# Surrogate-model predictions for possibly hypothetical materials (not first-principles results)

orthorhombic CaYMn2ZnSbO8 (Cmm2) / ML-r²SCAN+U and HSE06 / static ε_r 15
orthorhombic ZnCd2Se3 (Cmc21) / ML-HSE06 / static ε_r 9
FeTiF6 (C2) / ML-r²SCAN+U+rVV10 and HSE06 / static ε_r 7
triclinic BiSb3O6 (P-1) / ML-r²SCAN and HSE06 / static ε_r 17
PbCO3 (Pnma) / ML-r2SCAN / static ε_r 30
RbW3O7F5 (P21/c) / ML-r2SCAN / static ε_r 12
KBTaO4F (P-1) / ML-r2SCAN / static ε_r 11
triclinic MgCd10Te9S2 (P-1) / ML-r²SCAN and r²SCAN+rVV10 / static ε_r 10
Zn3BeS4 (I-42m) / ML-r2SCAN / static ε_r 8
monoclinic Zr2PoRu2Se (P2) / ML-r2SCAN / static ε_r 31
orthorhombic NaScAs2S6 (Fdd2) / ML-r2SCAN / static ε_r 8
Rb2NaLi2P4O14 (I222) / ML-r²SCANh / static ε_r 5.9
monoclinic CaSbP (C2) / ML-r2SCAN / static ε_r 21
triclinic CsCaInPd2RhF13 (P-1) / ML-r²SCAN and HSE06 / static ε_r 6.1
orthorhombic MgFeAl6Si2O12(BO3)2 (Pmc21) / ML-r²SCAN+U+rVV10 and HSE06 / static ε_r 6.4
triclinic C15H12N2O6 (P-1) / ML-r²SCAN and r²SCAN+rVV10 / static ε_r 4.4